Approximate values: calculated results with some random noise added.

With approximate HSE06, the binding energy Eb ((N_As–Si_Ga)• formed from N_As× + Si_Ga•, positive = bound) for the Si_Ga–N_As center in zinc-blende AsGa is about -0.2 eV.
The entry for a Σ3(112) boundary in copper containing an interstitial oxygen impurity at site 1 records the approximate r²SCAN (Ansatz, on a learned potential's structure, mesh ang: 32) average segregation energy per defect as about -1.29 eV.
In this work, the work of separation per unit area for a film of yttrium scandate (001) on cobalt(II,III) oxide (110) at the approximate r²SCAN+rVV10 level is 2.55 J/m2.
With approximate r2SCAN, the 3D migration barrier for vacancy-mediated yttrium diffusion on the boron sublattice in zinc-blende BN (q = -3) is 4.96 eV.
The short answer is that the approximate r²SCAN (VASP, unrelaxed) electron injection barrier shift for P for Si in plane 3 (site 2, with 2 Ge and 2 Si as neighbours) at a contact of amorphous Ti0.62(Si,Ge)0.38 on Si0.5Ge0.5, sample 1 is about -0.5 eV.
For the valence band discontinuity ΔEv (positive if higher in In0.875Ga0.125P) of the junction between InxGa1−xP (x = 0.875) and InxAl1−xP (x = 0.9375), strained to InP (110), approximate HSE06 with spin–orbit coupling yields 0.0 eV.
Within the approximate r2SCAN approximation, the average segregation energy per defect for a (10-11) grain boundary in Ru with N at interstitial site 3, in a 2-fold supercell takes the value about -0.9 eV.
The approximate HSE06 number for the impurity segregation energy (interface minus bulk In0.5Ga0.5As) of Cu as an interstitial at the interface of In0.5Al0.5As on In0.5Ga0.5As(001) (1.44×10¹⁴ per cm²) is 0.2 eV.
The approximate r²SCAN with HSE06 band edges data give the hole Schottky barrier for a Ru2Si contact to silicon(110), with H segregated at the interface (remark: this method failed its lab check) as 0.3 eV.
System: a VIr3 contact to silicon(111) (remark: this method failed its lab check); functional: approximate r²SCAN with HSE06 band edges; hole Schottky barrier: 0.48 eV.
According to approximate r²SCAN (Ansatz, on a learned potential's structure, coarse mesh), the average segregation energy per defect for the Σ17(410) Cu GB with O_Cu at the loose site equals -0.9 eV.
The table lists the approximate r²SCAN (VASP, relaxed) segregation energy E_seg from the bulk for Ga for Si in plane 3 (site 1, with 4 Si as neighbours) at a contact of amorphous Ti0.33Si0.67 on Si, sample 1 as about -0.32 eV.
The approximate HSE06 data give the binding energy Eb (neutral pair from neutral constituents, positive = bound) for the Hf_Ga–Ca_Ga center in β-Ga2O3 as about 3.83 eV.
